Cd2GaPSi (P2_1/m, #11) by ML-r2SCAN+rVV10 (remark: without LO-TO splitting) -> top zone-centre optical mode 382 cm^-1
Ac3O14Sn5Y (R-3, #148), (Ac_Y + Y_Ac) defect complex, charge: 0 by ML-DFT (r2SCAN) -> site-exchange energy for two neighboring atoms 0.50 eV
HfTe2(0001) grown on SnO2(110) by ML-r2SCAN+rVV10 (remark: this method failed a lab check) -> work of separation 0.36 J/m^2
monolayer Bi2Te3 on Ru(11-20) by ML-r2SCAN+rVV10 with HSE06 band edges (remark: this method failed a lab check) -> n-type SBH -0.52 eV
AsBiCuSb (P4/mmm, #123) by ML-DFT (r2SCAN) -> incompressibility 74 GPa
PrTiN2 (R-3m), (11-20) surface by ML-RPBE -> ΔE_H (RPBE) -0.53 eV
amorphous Tm0.7B0.3O1.5 on InGaAs2 by ML-r2SCAN with hybrid band edges (remark: a learned potential made the glass; this method failed a lab check; 4f levels left out) -> electron barrier height 3.22 eV
amorphous Si72Y28 oxide by ML-DFT (r2SCAN) (remark: a learned potential made the glass) -> energy of formation -3.15 eV atom⁻¹